These calculated values have been blurred a little, so none is exact

At the approximate HSE06 level, Al replacing a Hf atom next to Y on the Hf site in Hf0.5Zr0.5O2 in hafnia's polar orthorhombic form, with Hf and Zr in alternate (001) planes (remark: the host may rearrange around Al_Hf–Y_Hf(0)) shows a binding energy (positive if they attract) (between neutral defects) of 1.05 eV.

At the approximate HSE06 level, the F_O-N_O complex in α-Al2O3 [R-3c] shows an equilibrium binding energy at mid-gap of 1.07 eV.

According to approximate HSE06, a nearest-neighbor pair of a F interstitial and Y at a Hf site in monoclinic HfO2 [P21/c] (remark: Y_Hf–F_i(+1) can rearrange into a lower defect; Y_Hf–F_i(+1) is lower with its parts further apart; the host may rearrange around Y_Hf–F_i(+1); a lower state of Y_Hf–F_i(+1) may be missing; Y_Hf–F_i can rearrange into a lower defect; the host may rearrange around Y_Hf(+1); F_i(+1) can rearrange into a lower defect; F_i can rearrange into a lower defect) has an equilibrium binding energy at the host's own trapped hole's level of 1.01 eV.